Q: What does ML-r2SCAN shifted to the HSE06 gap give for Gd3(LaO3)Se3 [No. 2]?
A: The birefringence at 589 nm is 0.130.

Task: estimate the ML-r2SCAN+rVV10 shifted to the HSE06 gap result for Rb2Na3I5 [No. 12].
Answer: birefringence at 589 nm 0.0053

Q: What does ML-r2SCAN shifted to the HSE06 gap give for lithium caesium sulphate [No. 14]?
A: The birefringence at 589 nm is 0.0046.

Task: estimate the ML-r2SCAN+rVV10 shifted to the HSE06 gap result for GeC6F5 [No. 63].
Answer: birefringence at 589 nm 0.67

Q: What does ML-r2SCAN+U shifted to the HSE06 gap give for ZnCo3F8 [C222]?
A: The birefringence at 589 nm is 0.0222.

Q: What does ML-r2SCAN shifted to the HSE06 gap+SOC give for Rb9BiP4S16 [No. 18]?
A: The birefringence at 589 nm is 0.086.

Q: What does ML-r2SCAN+rVV10 shifted to the HSE06 gap give for MgZnTeO [No. 160]?
A: The birefringence at 589 nm is 0.175.

Q: What does ML-r2SCAN+rVV10 shifted to the HSE06 gap give for SrAu2SiTe2Se2 [No. 5]?
A: The birefringence at 589 nm is 0.54.

Task: estimate the ML-r2SCAN+rVV10 shifted to the HSE06 gap result for B19H13P3 [No. 2].
Answer: birefringence at 589 nm 0.163

Q: What does ML-r2SCAN+rVV10 shifted to the HSE06 gap give for Rb2YBeTeO3 [No. 15]?
A: The birefringence at 589 nm is 0.54.

Q: What does ML-r2SCAN shifted to the HSE06 gap give for Ca2SeF2 [I4/mmm]?
A: The birefringence at 589 nm is 0.153.

Q: What does ML-r2SCAN+U shifted to the HSE06 gap give for Nd2FePdO6 [No. 12]?
A: The birefringence at 589 nm is 0.53.

Q: What does ML-r2SCAN+rVV10 shifted to the HSE06 gap give for C4H14O8S2Zn [P1]?
A: The birefringence at 589 nm is 0.075.

Task: estimate the ML-r2SCAN shifted to the HSE06 gap result for Al7H9SF10 [No. 130].
Answer: birefringence at 589 nm 0.0219

Q: What does ML-r2SCAN shifted to the HSE06 gap give for Cs2Ce2Ga2O7 [No. 164]?
A: The birefringence at 589 nm is 0.0200.

Task: estimate the ML-r2SCAN+rVV10 shifted to the HSE06 gap result for Na6PaCl5F5 [No. 2].
Answer: birefringence at 589 nm 0.029

Task: estimate the ML-r2SCAN shifted to the HSE06 gap result for BaAg2Hg2O4 [No. 125].
Answer: birefringence at 589 nm 0.136

Task: estimate the ML-r2SCAN shifted to the HSE06 gap result for FrNaSnF6 [No. 149].
Answer: birefringence at 589 nm 0.0028

Task: estimate the ML-r2SCAN+U shifted to the HSE06 gap result for Te6S3O20 [No. 6].
Answer: birefringence at 589 nm 0.093

Task: estimate the ML-r2SCAN+U shifted to the HSE06 gap result for CoSb(AsO4)2 [No. 2].
Answer: birefringence at 589 nm 0.094

Q: What does ML-r2SCAN shifted to the HSE06 gap give for Cu8Ga7SbO16 [No. 5]?
A: The birefringence at 589 nm is 0.155.

Q: What does ML-r2SCAN shifted to the HSE06 gap give for Zn7CdSe8O24 [No. 61]?
A: The birefringence at 589 nm is 0.055.

Task: estimate the ML-r2SCAN+rVV10 shifted to the HSE06 gap result for BGaAsP [No. 160].
Answer: birefringence at 589 nm 0.122

Q: What does ML-r2SCAN shifted to the HSE06 gap give for Ag3Sr2BiO6 [No. 1]?
A: The birefringence at 589 nm is 0.244.